ML-r2SCAN+rVV10 gives Bi4Al2Te9 (space group No. 165) a directionally averaged lattice thermal conductivity κl at room temperature for a monoisotopic composition (Peierls–Boltzmann equation, r2SCAN) of 0.8 W/m-K.

ML-DFT (r2SCAN) predicts that Ga3Fe5O12 (space group No. 6) (temperature: 300) has a directionally averaged lattice thermal conductivity κl at room temperature for a monoisotopic composition (Peierls–Boltzmann equation, r2SCAN) of 11 W/m-K.

ML-DFT (r2SCAN) gives Zn2OS (space group Cm) (at 300 K) a κL (isotopically pure) of 17 W/m-K.

ML-DFT (r2SCAN) gives TlCuF3 (space group No. 140) (at 300 K) a κL (isotopically pure) of 1.1 W/m-K.

ML-DFT (r2SCAN) predicts that LaNd2TaO7 (space group No. 68) (at 300 K) has a κL (isotopically pure) of 3.1 W/m-K.

ML-r2SCAN+U gives RaCo(SeO3)2 (space group No. 62) (at 300 K) a κL (isotopically pure) of 1.6 W/m-K.

ML-DFT (r2SCAN) predicts that Mg2PN3 (space group No. 36) has a directionally averaged lattice thermal conductivity κl at room temperature for a monoisotopic composition (Peierls–Boltzmann equation, r2SCAN) of 29 W/m-K.

ML-DFT (r2SCAN) predicts that PAl3O6 (space group No. 5) (at 300 K) has a κL (isotopically pure) of 12 W/m-K.

ML-DFT (r2SCAN) predicts that BaVO2(PO4) (space group No. 14) (at 300 K) has a κL (isotopically pure) of 1.6 W/m-K.

ML-r2SCAN+rVV10 gives Be4Se3S (space group No. 115) a directionally averaged lattice thermal conductivity κl at room temperature for a monoisotopic composition (Peierls–Boltzmann equation, r2SCAN) of 89 W/m-K.

ML-DFT (r2SCAN) predicts that Ba2Y2Zn8O13 (space group No. 1) has a directionally averaged lattice thermal conductivity κl at room temperature for a monoisotopic composition (Peierls–Boltzmann equation, r2SCAN) of 1.8 W/m-K.

ML-DFT (r2SCAN) gives triclinic neodymium borate (at 300 K) a κL (isotopically pure) of 2.8 W/m-K.